monoclinic GaIr5Ta4 in C2/m was studied in ML-r2SCAN meta-GGA, where its Debye temperature equals 324 K.
trigonal Zn5Nb11Zr4Ca in P3m1 was studied in ML-r2SCAN meta-GGA, where its resistivity times mean free path along best axis equals 14 ×10⁻¹⁶ Ω m².
Within ML-HSE06 hybrid DFT, the (31-1) surface of monoclinic Ga4Se3S3 in C2/m (from the bulk band edges) is found to have an electron affinity of 4.2 eV.
SrYF5 in P21/m was studied in ML-r2SCAN meta-GGA, where its distance to the next valence band equals 0.00 eV.
Within ML-r2SCAN and r2SCAN+rVV10, monoclinic MgCdSe2 in Cm is found to have an electronic polarisability of 15 Å³ per formula unit.
monoclinic In5Rh2Mg4 in P2/m was studied in ML-r2SCAN meta-GGA, where its states at Fermi level equals 0.38 per eV per atom.
KCeP2S7 in I4/m was studied in ML-r2SCAN+rVV10 shifted to the HSE06 gap, where its direct absorption at 589 nm equals 0 per μm.
Within ML-r2SCAN meta-GGA, cubic BiAu2Pr in Fm-3m is found to have an absorption of a small sphere in water (700 to 1350 nm) of 3.8 μm²/μm³.